Approximate values: calculated results with some random noise added.

With approximate r²SCAN, the pairing energy for (Si$_{\mathrm{Ga}}$–Va$_{\mathrm{Ga}}$) (q = 0) formed from Si$_{\mathrm{Ga}}$ (q = +1) + Va$_{\mathrm{Ga}}$ (q = -1) (positive = bound) for a vacancy–Si defect pair (Va$_{\mathrm{Ga}}$–Si$_{\mathrm{Ga}}$) in gallium monophosphide (GaP) (remark: Si_Ga–v_Ga can rearrange into a lower defect; v_Ga can rearrange into a lower defect) is about 0.73 eV.
In approximate HSE06, the pairing energy for Fermi energy at mid-gap (positive = bound) associated with a W–La defect pair (W$_{\mathrm{Hf}}$–La$_{\mathrm{Hf}}$) in monoclinic hafnium(IV) oxide is about 0.4 eV.
The table lists the approximate PBE0 pairing energy for (Va$_{\mathrm{O}}$–Va$_{\mathrm{Zr}}$) (q = -2) formed from Va$_{\mathrm{O}}$ (q = +2) + Va$_{\mathrm{Zr}}$ (q = -4) (positive = bound) for a vacancy–vacancy defect pair (Va$_{\mathrm{Zr}}$–Va$_{\mathrm{O}}$) in monoclinic zirconium(IV) oxide (remark: v_Zr can rearrange into a lower defect) as 2.98 eV.
The approximate r²SCAN functional places the pairing energy for (C$_{\mathrm{N}}$–C$_{\mathrm{N}}$) (q = -2) formed from C$_{\mathrm{N}}$ (q = -1) + C$_{\mathrm{N}}$ (q = -1) (positive = bound) for a C–C defect pair (C$_{\mathrm{N}}$–C$_{\mathrm{N}}$) in boron nitride (BN) (F-43m, no. 216) at -0.7 eV.
According to approximate HSE06, the pairing energy for Fermi energy at the conduction band edge (positive = bound) for a F–F defect pair (F$_{\mathrm{i}}$–F$_{\mathrm{O}}$) in α-quartz silicon(IV) oxide (remark: F_i can rearrange into a lower defect) equals about -0.8 eV.
The pairing energy for (N$_{\mathrm{O}}$–H$_{\mathrm{i}}$) (q = -2) formed from N$_{\mathrm{O}}$ (q = -1) + H$_{\mathrm{i}}$ (q = -1) (positive = bound) for a H–N defect pair (H$_{\mathrm{i}}$–N$_{\mathrm{O}}$) in alpha-quartz silicon(IV) oxide (remark: N_O–H_i(-2) is lower with its parts further apart), according to approximate r²SCAN, is -1.10 eV.
The approximate PBE0 pairing energy for (Al$_{\mathrm{B}}$–O$_{\mathrm{N}}$) (q = 0) formed from Al$_{\mathrm{B}}$ (q = 0) + O$_{\mathrm{N}}$ (q = 0) (positive = bound) for Al on B's site next to O on N's site in h-BN (P63/mmc) is 2.15 eV.
The pairing energy for (W$_{\mathrm{In}}$–Va$_{\mathrm{In}}$) (q = +2) formed from W$_{\mathrm{In}}$ (q = +3) + Va$_{\mathrm{In}}$ (q = -1) (positive = bound) obtained with approximate PBE0 for a vacancy–W defect pair (Va$_{\mathrm{In}}$–W$_{\mathrm{In}}$) in indium gallium zinc oxide (InGaZnO$_4$) (P2/m, no. 10, an ordered alloy) (remark: W_In(+3) may not be converged) is 2.1 eV.
According to approximate PBE0, the pairing energy for (Ti$_{\mathrm{Hf}}$–Y$_{\mathrm{Hf}}$) (q = -2) formed from Ti$_{\mathrm{Hf}}$ (q = -1) + Y$_{\mathrm{Hf}}$ (q = -1) (positive = bound) for an Y–Ti defect pair (Y$_{\mathrm{Hf}}$–Ti$_{\mathrm{Hf}}$) in polar orthorhombic hafnium(IV) oxide (Pca2$_1$, no. 29) equals -0.36 eV.
Density functional theory with approximate HSE06 puts the pairing energy for Fermi energy at mid-gap (positive = bound) for Ga on Al's site next to Li on Al's site in wurtzite AlN (P63mc) at about 0.05 eV.
Applied to a vacancy–F defect pair (Va$_{\mathrm{N}}$–F$_{\mathrm{O}}$) in disilicon dinitride oxide (Si$_2$N$_2$O) (Cmc2$_1$, no. 36) (remark: F_O–v_N can rearrange into a lower defect; v_N can rearrange into a lower defect), approximate r²SCAN gives the pairing energy for (F$_{\mathrm{O}}$–Va$_{\mathrm{N}}$) (q = +2) formed from F$_{\mathrm{O}}$ (q = +1) + Va$_{\mathrm{N}}$ (q = +1) (positive = bound) as about -0.7 eV.
For N on O's site next to N on O's site in MgO (Fm-3m), the approximate HSE06 pairing energy for (N$_{\mathrm{O}}$–N$_{\mathrm{O}}$) (q = -1) formed from N$_{\mathrm{O}}$ (q = -1) + N$_{\mathrm{O}}$ (q = 0) (positive = bound) is about 0.50 eV.
The approximate HSE06 pairing energy for (O$_{\mathrm{C}}$–Ti$_{\mathrm{Si}}$) (q = -1) formed from O$_{\mathrm{C}}$ (q = 0) + Ti$_{\mathrm{Si}}$ (q = -1) (positive = bound) for a Ti–O defect pair (Ti$_{\mathrm{Si}}$–O$_{\mathrm{C}}$) in 4H-carborundum is 1.7 eV.
In the case of a Ge–C defect pair (Ge$_{\mathrm{Al}}$–C$_{\mathrm{O}}$) in α-aluminum(III) oxide (R-3c, no. 167), the pairing energy for (C$_{\mathrm{O}}$–Ge$_{\mathrm{Al}}$) (q = +1) formed from C$_{\mathrm{O}}$ (q = 0) + Ge$_{\mathrm{Al}}$ (q = +1) (positive = bound) from approximate r²SCAN is about 1.2 eV.
What does approximate HSE06 give for the pairing energy for Fermi energy at the conduction band edge (positive = bound) of a P–O defect pair (P$_{\mathrm{S}}$–O$_{\mathrm{S}}$) in 2H-moly disulfide (P6$_3$/mmc, no. 194)? 0.23 eV.
With the approximate PBE0 functional, the pairing energy for (Ge$_{\mathrm{Si}}$–F$_{\mathrm{i}}$) (q = 0) formed from Ge$_{\mathrm{Si}}$ (q = 0) + F$_{\mathrm{i}}$ (q = 0) (positive = bound) for a F–Ge defect pair (F$_{\mathrm{i}}$–Ge$_{\mathrm{Si}}$) in low quartz (silicon(IV) oxide) (remark: Ge_Si–F_i can rearrange into a lower defect; F_i can rearrange into a lower defect) works out to about 0.20 eV.
